Surrogate-model predictions

{"compound": "Nb2B3(010)/trigonal Si3N4(10-10) interface", "method": "surrogate r2SCAN+rVV10", "remark": "this method failed a lab check: work of separation", "work of separation W_sep [J m-2]": 3.49}
{"compound": "YB4(100)/BaZrO3(100) interface", "method": "surrogate r2SCAN+rVV10", "remark": "this method failed a lab check: work of separation", "work of separation W_sep [J m-2]": 2}
{"compound": "Pd3B(001)/KLaO2(10-14) interface", "method": "surrogate r2SCAN+rVV10", "remark": "this method failed a lab check: work of separation", "work of separation W_sep [J m-2]": 0.84}
{"compound": "ZnGa2Te4(100)/NaCl(100) interface", "method": "surrogate r2SCAN+rVV10", "work of separation W_sep [J m-2]": 0.13}
{"compound": "TiC(100)/MgBe2N2(0001) interface", "method": "surrogate r2SCAN+rVV10", "remark": "this method failed a lab check: work of separation", "work of separation W_sep [J m-2]": 0.78}
{"compound": "Pnma LaScO3(100) on P21/c XeF4(10-2)", "method": "surrogate r2SCAN+rVV10", "work of separation W_sep [J m-2]": 2.61}
{"compound": "YB12(110)/MgPd(110) interface", "method": "surrogate r2SCAN+rVV10", "work of separation W_sep [J m-2]": 2.89}
{"compound": "Im-3m Ta(110) on Fm-3m SrTe(100)", "method": "surrogate r2SCAN+rVV10", "remark": "this method failed a lab check: work of separation", "work of separation W_sep [J m-2]": 1.21}
{"compound": "Li2O(111)/CaO2H2(0001) interface", "method": "surrogate r2SCAN+rVV10", "work of separation W_sep [J m-2]": 0.64}
{"compound": "Pb(111) coating on antifluorite-type Na2O(110)", "method": "surrogate r2SCAN+rVV10", "remark": "this method failed a lab check: a work of adhesion's change between two substrates", "work of separation W_sep [J m-2]": 0.82}
{"compound": "Ni3Si(100)/Ag2BaSnS4(001) interface", "method": "surrogate r2SCAN+rVV10", "remark": "this method failed a lab check: work of separation", "work of separation W_sep [J m-2]": 2.66}
{"compound": "NbPd3(001)/trigonal Si3N4(10-10) interface", "method": "surrogate r2SCAN+rVV10", "remark": "this method failed a lab check: work of separation", "work of separation W_sep [J m-2]": 3.09}
{"compound": "Cmcm CrB(010) on Pm-3n Cr3Si(100)", "method": "surrogate r2SCAN+rVV10", "work of separation W_sep [J m-2]": 5.25}
{"compound": "BaAgP(0001)/GaAs(111)A interface", "method": "surrogate r2SCAN+rVV10", "work of separation W_sep [J m-2]": 0.6}
{"compound": "Cu2SnTe3(010)/Bi2O2Te(103) interface", "method": "surrogate r2SCAN+rVV10", "remark": "this method failed a lab check: work of separation", "work of separation W_sep [J m-2]": 0.43}
{"compound": "Zr2InN(0001)/NbIr3(100) interface", "method": "surrogate r2SCAN+rVV10", "work of separation W_sep [J m-2]": 6.3}